compound & symmetry & method & ε$_{2}$ at 1 eV excluding the intraband (Drude) term \\
\hline
VCrGa & C2/m & ML-DFT (r2SCAN) & 23.8 \\
Ba$_{2}$Sr$_{2}$Al$_{2}$IrAu & P-31c & ML-r2SCAN+rVV10 & 24.1 \\
Ni2InSi2 & I4/mmm & ML-DFT (r2SCAN) & 26.6 \\
SrSiSn$_{2}$ & C2/c & ML-DFT (r2SCAN) & 26.1 \\
Pt$_{2}$Zn & C2/m & ML-DFT (r2SCAN) & 42.1 \\
Sr8AuAl2 & C2/m & ML-DFT (r2SCAN) & 27.0 \\
Sr$_{2}$Pt$_{4}$CuC$_{3}$ & Pca2$_{1}$ & ML-DFT (r2SCAN) & 18.5 \\
YSc$_{2}$Zn$_{14}$Si$_{7}$ & Fm-3m & ML-DFT (r2SCAN) & 40.9 \\
Ba$_{2}$RhPd$_{3}$Ga$_{4}$ & I-42d & ML-r2SCAN+rVV10 & 34.5 \\
Ag$_{5}$Cu$_{2}$Ir$_{2}$ & P4$_{1}$ & ML-DFT (r2SCAN) & 51.5 \\
La$_{2}$Au$_{7}$Ga$_{2}$ & C2/m & ML-DFT (r2SCAN) & 41.5 \\
Y3PdZn2 & P-3m1 & ML-DFT (r2SCAN) & 23.5 \\